Values estimated by a neural network for materials that may not exist (not calculations)

At the ML-r²SCAN+U level, SrTi3O4 (space group Ama2) shows a m_e* of 0.95 mₑ.
At the ML-r2SCAN level, CaBeP2O4F6 (space group I4/mcm) shows a m_e* of 0.64 mₑ.
According to ML-r2SCAN, monoclinic Cu1 Hf4 In4 Mn3 S12 (space group P2₁/m) has a m_e* of 1.01 mₑ.
According to ML-r2SCAN, monoclinic Cr1 S2 Se3 Sn1 Tl1 Zn1 (space group C2/m) has a m_e* of 0.65 mₑ.
At the ML-r²SCAN+rVV10 level, orthorhombic mercury(II) amidochloride (space group Pmma) shows a m_e* of 0.46 mₑ.
According to ML-r2SCAN, monoclinic Pb2 S5 (space group C2) has a m_e* of 0.45 mₑ.
According to ML-r²SCAN+rVV10, orthorhombic Ag1 Co1 S3 U1 (space group Cmcm) has a m_e* of 3.7 mₑ.
According to ML-r2SCAN, triclinic Ba1 Ca3 Ge10 N12 O6 (space group P1) has a m_e* of 0.37 mₑ.
According to ML-r2SCAN, Be2GaPN4 (space group Pc) has a m_e* of 0.51 mₑ.
At the ML-r2SCAN level, monoclinic K1 O6 P1 Y2 (space group C2/c) shows a m_e* of 0.70 mₑ.
At the ML-r²SCAN+U level, trigonal Mn1 O8 Se2 Zn1 (space group P-3) shows a m_e* of 0.46 mₑ.
At the ML-r2SCAN level, trigonal Hf1 K2 O8 P2 (space group P-3) shows a m_e* of 1.15 mₑ.
According to ML-r²SCAN+rVV10, without spin-orbit coupling, over all directions, Zn2TeSe (space group P-4m2) has a m_e* of 0.132 mₑ.
According to ML-r²SCAN+rVV10, trigonal Au6 K1 Mo2 Rb3 S12 (space group P31m) has a m_e* of 1.73 mₑ.
According to ML-r²SCAN+U, orthorhombic Fe1 Ge2 O7 Sr2 (space group P2₁2₁2) has a m_e* of 0.45 mₑ.
At the ML-r²SCAN+U level, triclinic La1 Li1 Mn2 O10 V2 (space group P-1) shows a m_e* of 6.0 mₑ.
According to ML-r2SCAN, orthorhombic Cr1 Li2 Mo1 O7 (space group Pbca) has a m_e* of 17.4 mₑ.
According to ML-r²SCAN+rVV10, tetragonal Ca4 S1 Se3 (space group P4/mmm) has a m_e* of 0.41 mₑ.
At the ML-r2SCAN level, rhombohedral K2 O6 Ru1 Te1 (space group R3) shows a m_e* of 16.8 mₑ.
According to ML-r²SCAN+rVV10, GaZrBr5 (space group C2/c) has a m_e* of 2.08 mₑ.
According to ML-r2SCAN, hexagonal F14 Mg3 Sr4 (space group P-62m) has a m_e* of 0.56 mₑ.
At the ML-r2SCAN level, orthorhombic K1 O6 Ta1 W1 (space group Ima2) shows a m_e* of 2.47 mₑ.
At the ML-r²SCAN+rVV10 level, trigonal H2 O1 Zn1 (space group P3m1) shows a m_e* of 0.47 mₑ.
At the ML-r²SCAN+U level, HgCl2 (space group Pnnm) shows a m_e* of 0.46 mₑ.
According to ML-r2SCAN, triclinic Ga2 O7 Ti2 (space group P-1) has a m_e* of 4.6 mₑ.
According to ML-r²SCAN+U, NaBiFeNbO6 (space group R3) has a m_e* of 10.6 mₑ.
According to ML-r²SCAN+rVV10, orthorhombic Cl18 Ga3 In1 Tl2 (space group P2₁2₁2) has a m_e* of 1.21 mₑ.
According to ML-r2SCAN, monoclinic F8 K4 Rb3 Tl1 (space group C2/m) has a m_e* of 1.19 mₑ.
At the ML-r²SCAN+U level, monoclinic Cr1 Cu1 O4 Ti1 (space group C2/c) shows a m_e* of 1.97 mₑ.
According to ML-r2SCAN, monoclinic Ge2 Na3 Pa1 S6 (space group C2/m) has a m_e* of 21.8 mₑ.
At the ML-r2SCAN level, K2TaAsF12 (space group P2221) shows a m_e* of 10.0 mₑ.
According to ML-r2SCAN, cubic Mg1 Pt1 Ti1 Zn1 (space group F-43m) has a m_e* of 1.63 mₑ.